Surrogate-model predictions for known or invented materials (not first-principles results).

BaNiCr2O8 (R-3), at T = 300 K by ML-r2SCAN+U => lattice thermal conductivity along the c axis 1.99 W/(m K)